Surrogate-model predictions

Task: estimate the ML-estimated HSE06 result for interstitial K immediately neighbouring Ca substituting for Hf in monoclinic HfO2.
Answer: stabilization energy of the pair in Ca_Hf(0) + K_i(+1) → Ca_Hf–K_i(+1) 0.39 eV